A fitted model's guesses for known or invented materials (not calculations)

ML-r²SCAN gives Dy4Si8Pd4Ru3Au (I-4m2, #119) (remark: 4f levels left out) an estimated band gap of 0.00 eV.